tetragonal Mg8Be12Si3Au3N11 (P4/mmm, #123) / ML-DFT (r2SCAN) / Q_LSP (−ε′/ε″) at 633 nm: 0.11
monoclinic Ca2Co4Sb3P (Pm, #6) / ML-DFT (r2SCAN) / P(EF): 15 %
tetragonal sodium barium titanium oxide Na2BaTiO4 (I-42m, #121) / ML-DFT (r2SCAN) / energy offset between the first and second valence bands: 0.018 eV
monoclinic Ti9Co12Pt2Rh7 intermetallic (P21/c, #14) / ML-DFT (r2SCAN) / unscreened Drude ħω_p: 2.58 eV
orthorhombic La3MgPt2GaCo2 (Amm2, #38) / ML-DFT (r2SCAN) / vF,rms: 2.78 ×10⁵ m/s
orthorhombic strontium arsenide Sr3As4 (Fdd2, #43) / ML-r²SCAN+rVV10 and r²SCAN / maximum k_t²: 0.39 %
Fe2In3Rh (Cmmm) / ML-DFT (r2SCAN) / solar absorptance at zero transmittance: 42.2 %
La2Ba3In4 (P21/c) / ML-DFT (r2SCAN) / N(EF): 0.84 per eV per atom
orthorhombic barium nickel oxide Ba4Ni2O7 (Cmce, #64) / ML-r²SCAN+U / largest atom-resolved magnetic moment: 1.30 Bohr magnetons
monoclinic Sr3Y6Np2Ta2O20 (P2, #3) / ML-hybrid DFT (HSE06) / RI: 2.03
Bi2Te3 (R-3m) / ML-optB86b-vdW / predicted minimum vertical gap between the valence and conduction bands: 0.36 eV
KAlP2S6 (Fdd2) / ML-r²SCAN+rVV10 / me*[001]: 0.83 m0
ZnGeTeO6 (P-31c), at 300 K / ML-DFT (r2SCAN) / lattice thermal conductivity at a crystallite size of 100 nm: 5.2 W/(m K)
Ti(0001) on top of Li-terminated LiAlO2(101) (γ-LiAlO2 type) / ML-r²SCAN+rVV10 / interfacial separation: 1.48 Å
orthorhombic Sr3Ga3Zn8 intermetallic (Immm, #71) / ML-DFT (r2SCAN) / optical dielectric constant (imaginary part, 633 nm): 22.3
LaV5O10 (C2/m) / ML-r²SCAN+U / energy offset ΔE to the next same-spin valence band: 0.047 eV